Rough figures, taken from calculations and perturbed at random.

Result for a lead iodide/bismuth tellurochloride heterobilayer, approximate r2SCAN+rVV10 with HSE06 band edges level, conduction band offset (PbI2 relative to BiTeCl): about 1.10 eV.
At the approximate r2SCAN+rVV10 with HSE06 band edges level, the conduction band offset (PdSe2 relative to PtSSe) for a palladium diselenide/PtSSe heterobilayer is about 0.06 eV.
Within the approximate r2SCAN+rVV10 with HSE06 band edges approximation, the conduction band offset (MoSeS relative to BiTeCl) for a molybdenum sulfide selenide/bismuth tellurochloride heterobilayer takes the value about 1.7 eV.
Note on SnS on PtS2: conduction band offset (SnS relative to PtS2) with approximate r2SCAN+rVV10 with HSE06 band edges is 0.7 eV.
The predicted conduction band offset (BiTeI relative to MoS2) for BiTeI on MoS2, using approximate r2SCAN+rVV10 with HSE06 band edges, is about -0.8 eV.
The conduction band offset (BiOCl relative to Cu2WS4) for a bismuth oxychloride/copper tungsten sulfide heterobilayer, according to approximate r2SCAN+rVV10 with HSE06 band edges, is about -0.6 eV.
For a WSTe/tungsten sulfoselenide heterobilayer, we find the approximate r2SCAN+rVV10 with HSE06 band edges conduction band offset (WSTe relative to WSeS) to be 1.14 eV.
For a system consisting of a PtSeS/bismuth oxybromide heterobilayer, the approximate r2SCAN+rVV10 with HSE06 band edges conduction band offset (PtSeS relative to BiOBr) is about 0.6 eV.
Using approximate r2SCAN+rVV10 with HSE06 band edges, we find that the conduction band offset (LaOCl relative to PdS2) for a lanthanum oxychloride/palladium disulfide heterobilayer is 1.79 eV.
Based on approximate r2SCAN+rVV10 with HSE06 band edges, the conduction band offset (ZrSeS relative to MoTeSe) for a ZrSeS/MoTeSe heterobilayer is estimated at about -0.8 eV.
Within approximate r2SCAN+rVV10 with HSE06 band edges, the conduction band offset (LaOBr relative to PdS2) for a lanthanum oxybromide/palladium disulfide heterobilayer comes to about 1.66 eV.
Approximate r2SCAN+rVV10 with HSE06 band edges puts the conduction band offset (PtSTe relative to MoS2) for a PtSTe/molybdenum disulfide heterobilayer at 0.80 eV.
